These notes report only estimates from a machine-learned model of what the named methods would give, not calculations or measurements. Some random noise has been added.

Within estimated HSE06, the pair stabilization energy (energy saved by combining two neutral defects into a neutral complex) for the La monovacancy with substitutional Ni on the La site as its nearest neighbour in hexagonal La2O3 comes to -0.4 eV.
For reference, the estimated HSE06 defect-pair binding energy (all species neutral, positive for attraction) for the nearest-neighbour configuration of a vacancy left by a missing In atom and one W atom in place of a host In atom in crystalline InGaZnO4, with Ga and Zn ordered in rows is about 3.22 eV.
Estimated HSE06 puts the binding energy for one Bi atom in place of a host O atom adjacent to a single Al atom replacing Sc in Sc2O3 (remark: all defects neutral) at 0.56 eV.
The estimated HSE06 prediction for the complex binding energy (sum of the two neutral formation energies minus that of the neutral pair) of a complex of the Re_Zn substitutional defect and the Au_Zn substitutional defect at nearest-neighbour separation in ZnTe is 1.95 eV.
